Estimated by a model fitted to DFT

- HfN (100) [Fm-3m] on a SiO₂ (110) [I-42d] substrate: ML-estimated r²SCAN+rVV10 (remark: this method failed a lab check: work of separation) work of separation 1.7 J/m²
- Al (110) [Fm-3m] on a Fe₃Al (100) [Fm-3m] substrate: ML-estimated r²SCAN+rVV10 work of separation 3.8 J/m²
- Nb₅B₆ (010) [Cmmm] on a BiVO₄ (010) [C2/c] substrate: ML-estimated r²SCAN+rVV10 (remark: this method failed a lab check: work of separation) work of separation 2.5 J/m²
- BaTiO₃ (100) [P4mm] on a ZrOS (100) [P2₁3] substrate: ML-estimated r²SCAN+rVV10 work of separation 2.2 J/m²